Estimates, from a fitted model

For each compound: ML-estimated Debye temperature [K]; ML-estimated incompressibility [GPa]; ML-estimated isotropic shear modulus [GPa]
TiW2O8 (P213), 338 80 32
La3Sb2P3Ir3O9, 306 110 46
Yb0.3Gd0.7Pd2Pb, 171 100 26
PdBMo, 437 260 110
Ta2DyCo10, 372 200 80
TaTe1.55Se0.45, 161 45 23
RbMg2Se2, 237 32 17
BaLa2NiO5, 333 110 57
Li0.3Nb0.98V0.02S2 (P63/mmc), 323 71 42
Nb0.78Hf0.22, 220 150 32
Ir2Sn3Ga2, 269 130 55
Ba0.06Ca0.94In2, 245 43 29
ZrGeRu (Pnma), 403 180 100
Pb2Cr2NbHo3O15, 330 110 39
BeTa2Ba3Se9, 184 39 18
Sr2CuTe0.19W0.81O6, 368 140 57
Mg3CaGe, 377 45 29
Ti2CeTe, 226 70 35
LiCs3Ru2O6 (C2/m), 216 42 17
Ag3Ga3Al2Te9, 187 38 19
AlAs2H7CNO8, 356 27 16
AgIr2Te3.9S0.1, 145 80 21
Mn5Si0.23B2P0.77, 582 170 120
Cu0.96Si0.04, 351 140 51
La4Te2Pb, 172 56 26
Fe11Si19, 730 180 130
SiPd6W6, 317 280 100
LaAu3Al7, 336 110 52
TiNi1.92Pd0.08P2, 463 180 74
Fe6Zr6SrSi11, 507 150 90
Ga8Cr4Ca, 354 90 53
MgHo6S10, 292 80 36